Machine-learning estimates, not calculations

At the ML-HSE06 level, Mg on Zr's site next to a vacancy of Zr in monoclinic ZrO2 shows an equilibrium binding energy at the conduction band's bottom of -1.08 eV.
According to estimated HSE06, K on Si's site next to interstitial C in diamond cubic Si has a pair binding energy for a Fermi level at the valence band's top of 1.26 eV.
At the ML-estimated HSE06 level, Cd on Ga's site next to interstitial O in wurtzite GaN shows a stabilization energy of the pair in Cd_Ga(-1) + O_i(-2) → Cd_Ga–O_i(-3) of -0.78 eV.
According to surrogate HSE06, the Ga_In-Li_In pair in bixbyite In2O3 has a binding energy (positive if they attract) (Fermi level at mid-gap) of 0.18 eV.